| Compound | Symmetry | Functional | Remark | ω_max(Γ) [cm^-1] |
|---|---|---|---|---|
| C12H12CdBr2N2O2 | P-1 | ML-r2SCAN+rVV10 | without LO-TO splitting | 3364 |
| Mg3Sc6In2Rh5Au2 | F-43m | ML-r2SCAN | without LO-TO splitting | 274 |
| Mg21Te7H5C25 | Pc | ML-r2SCAN | without LO-TO splitting | 2200 |
| CoAsTe | P2_13 | ML-r2SCAN | without LO-TO splitting | 273 |